ML-HSE06 hybrid DFT gives CsSrP in Pnma, no. 62 a magnetization M of 0.000 μB per atom.

ML-r²SCAN+U predicts that Ag3Cr(PO4)2 in P-1, no. 2 has a magnetization M of 0.001 μB per atom.

ML-r²SCAN+rVV10 predicts that Cu5Te2F in P-3m1, no. 164 has a magnetization M of 0.000 μB per atom.

ML-r²SCAN+rVV10 gives C12H12AlN10O2 in P2_1/c, no. 14 a magnetization M of 0.001 μB per atom.

ML-r2SCAN meta-GGA gives Mn3Sb2O9 in P2_1/m, no. 11 a magnetization M of 0.001 μB per atom.

ML-r2SCAN meta-GGA predicts that MnCo5Zn6 in Immm has a magnetization M of 0.003 μB per atom.

ML-r2SCAN meta-GGA predicts that Na9Bi4As3O18 in P63/mmc has a magnetization M of 0.000 μB per atom.

ML-r2SCAN meta-GGA predicts that Ga2GeO5 in P21/c has a magnetization M of 0.000 μB per atom.

ML-HSE06 hybrid DFT gives MnZr8Ge7O32 in I-4, no. 82 a magnetization M of 0.051 μB per atom.

ML-r2SCAN meta-GGA predicts that HoNbSiNi2 in P-3m1 (remark: 4f moments left out) has a magnetization M of 0.001 μB per atom.

ML-r2SCAN meta-GGA gives Ag3Zr3S8 in R-3m a magnetization M of 0.001 μB per atom.

ML-r2SCAN meta-GGA gives CsScIr5As2 in P4/mmm, no. 123 a magnetization M of 0.000 μB per atom.